Estimated by a model fitted to DFT

Crystal; Symmetry; System; Functional; Remark; Result
α-Al2O3; -; Cl on O's site next to interstitial Co; surrogate HSE06; -; binding energy when E_F lies at mid-gap -0.24 eV
HfO2; Pca21; Mn_Hf substitutional defect next to Na at a site normally held by Hf; estimated HSE06; shallow levels aren't counted; E(-3/-4) − E_VBM 2.73 eV
Ga2O3; C2/m; Br(i) carrying total charge +3, β-phase; surrogate r2SCAN; -; hopping barrier for long-range diffusion 0.64 eV
wurtzite AlN; -; nearest-neighbor pair of substitutional tellurium on the nitrogen sublattice and substitutional silicon on the aluminum sublattice; ML-estimated HSE06; -; stabilization energy of the pair in Si_Al(+1) + Te_N(0) → Si_Al–Te_N(+1) 0.68 eV
SiC; F-43m; Fe_Si–V_Si complex in charge state -2, 3C; ML-estimated r2SCAN; -; migration energy 4.05 eV
rutile TiO2; -; Mg on Ti's site next to Nb on Ti's site; estimated HSE06; -; binding energy (positive if they attract) (Mg_Ti(-2) + Nb_Ti(+1) → Mg_Ti–Nb_Ti(-1)) 0.12 eV
2H-WS2; P63/mmc; Al at a W site next to a Si_W substitution; ML-estimated HSE06; -; binding energy for Al_W(-1) + Si_W(0) → Al_W–Si_W(-1) 0.25 eV
low quartz (SiO2); -; nearest-neighbor pair of a K_i interstitial and a potassium atom at an interstitial site; estimated HSE06; shallow levels aren't counted; transition level for +2/0 relative to the VBM 5.05 eV
c-Si; -; complex of gallium replacing a silicon atom and palladium on the silicon site; surrogate HSE06; -; binding energy (Fermi level at the conduction band's bottom) 0.08 eV
germanium; -; extra H atom between lattice sites in the first coordination shell of the Li_i defect; estimated HSE06; -; binding energy for E_F pinned at mid-gap 0.77 eV
zinc-blende ZnTe; -; Sb_Zn substitution next to Sr on the Zn site; ML-predicted HSE06; shallow levels aren't counted; energy of the +1/0 transition above the valence band top 1.26 eV
HfZrO4; Pc; nearest-neighbour configuration of a single Sc atom replacing Hf and substitutional Cd on the Zr site, an ordered alloy; estimated HSE06; -; association energy for Cd_Zr(-2) + Sc_Hf(-1) → Cd_Zr–Sc_Hf(-3) -0.22 eV
zinc-blende InP; F-43m; Cl in place of one P atom paired with a Ti atom occupying an In site; estimated HSE06; shallow levels aren't counted; thermodynamic charge transition level (+1/0) from the valence band 1.23 eV
GeO2; -; +1 state of Fe on interstitial sites, α-quartz; ML-estimated r2SCAN; -; migration barrier 0.21 eV
zinc-blende BAs; -; nearest-neighbor pair of interstitial N and F replacing an As atom; estimated HSE06; -; binding energy (positive if they attract) (F_As(+1) + N_i(-1) → F_As–N_i(0)) 2.79 eV
zinc-blende GaP; -; nearest-neighbor pair of Zr replacing a Ga atom and a N_P substitution; surrogate HSE06; -; binding energy in the neutral charge state 0.49 eV